A machine-learned model estimated all of the following values to approximate the stated functional; they are not calculations or measurements. Some random noise has been added.

With exchange and correlation described by estimated r²SCAN, the relaxed work of adhesion for the Sn(100)/CoSi₂(111) (fluorite structure) junction incorporating H impurities at 9.8e14 cm⁻² (remark: not checked against measurements) is 0.1 J/m^2.
If you need the Eb (isolated defects minus complex) for neutral defects for the W-Se pair (W_i–Se_O) in corundum (Al2O3), estimated HSE06 gives about -0.2 eV.
Using estimated r2SCAN+rVV10, we find that the relaxed work of separation (cost per unit area of detaching the film, with the impurity on the more favourable face) for the RuAl(110)/SrHfO₃(001) (orthorhombic perovskite structure) interface after the addition of 6.4 atoms/nm² of Zr (remark: this method failed a lab check: a work of adhesion's change between two substrates) is about 1.8 J/m^2.
The estimated r2SCAN+rVV10 prediction for the impurity-modified work of separation of Cd(0001) in contact with B-terminated NbB₂(0001) (aluminium diboride structure) across an interface containing S at an areal density of 5.2 nm^-2 (remark: this method has passed no lab check, and failed one on pairs that react) is about 0.9 J/m^2.
In the case of Mg on Ge's site next to vanadium on Ge's site in diamond-cubic Ge (Fd-3m), the binding energy Eb (> 0 is attractive) for neutral pair from neutral constituents from estimated HSE06 is 1.3 eV.
In estimated r²SCAN, the best-site segregation energy (interface minus semiconductor interior) associated with the N_Si substitutional defect located at the Si(001)/NbGe₂ boundary (remark: an idealized interface) is -2.2 eV.
Within estimated HSE06, the binding energy Eb (neutral pair from neutral constituents, isolated defects minus complex) for Ag on Ge's site next to interstitial Li in zinc-blende SiGe (F-43m, an ordered alloy) comes to 1.4 eV.
For reference, the estimated r²SCAN work of separation (relaxed separated slabs minus the joined interface, per unit area, with the impurity on its preferred side) for the Na(110)/ZrO₂(210) (polar orthorhombic hafnia structure) boundary decorated with an amount of H equivalent to 1.11 ML (remark: not checked against measurements) is about 1.4 J/m^2.
If you need the segregation energy (minimum dopant energy over interface sites minus its energy within the semiconductor) for the Ti interstitial where MoSi₂ meets Ge(001) (remark: an idealized interface), estimated r²SCAN gives about -2.9 eV.
Estimated r²SCAN work of adhesion (energy per area to part the interface into relaxed surfaces, leaving the impurity where the energy is lower) for an overlayer of Sn(100) on LaGaO₃(120) (orthorhombic perovskite structure) with 5.4 atoms/nm² of S at the buried interface (remark: not checked against measurements): 0.3 J/m^2.
In this work, the relaxed adhesion energy (work per area to split the interface, minimized over which surface keeps the impurity) for the Mo(110)/ZrN(110) (rock salt structure) interface with F at 9.0 atoms per nm² (remark: this method has passed no lab check, and failed one on pairs that react) at the estimated r2SCAN+rVV10 level is 0.73 J/m^2.
In this work, the solute segregation energy (energy with the dopant at its preferred interface site less that with it in the semiconductor) for an interface between Ni₃Sn₄ (relaxed from COD 2106093) and Si(001) containing one Cr atom in an interstitial position (remark: an idealized interface) at the estimated r²SCAN level is -1.88 eV.
